ML estimates for possibly hypothetical materials (not calculations):

We ran ML-hybrid DFT (HSE06) on Fe on the Na site in triclinic Na10La2Am3I5O30 (space group P-1) (remark: further charges may be stable) and found that its transition level above valence band (+1/0) is 2.37 eV.
We ran an ML model of a dielectric-dependent hybrid+SOC on the Sr0.5Pb0.5Ti0.75Ge0.25O3/LaGaO3 heterojunction on CaTiO3(001) (remark: this method failed a lab check) and found that its hole barrier from the first layer into the second is 1.34 eV.
We ran ML-r2SCAN+rVV10 with HSE06 band edges on the single-layer SnS2/Rh(100) interface (remark: this method failed a lab check) and found that its electron barrier is 0.68 eV.
When the AlAs0.8125Sb0.1875/In0.3125Ga0.6875Sb heterojunction on In0.55Ga0.45As(001) is calculated with ML-HSE06+SOC (remark: this method failed a lab check), the hole barrier from the first layer into the second is -1.20 eV.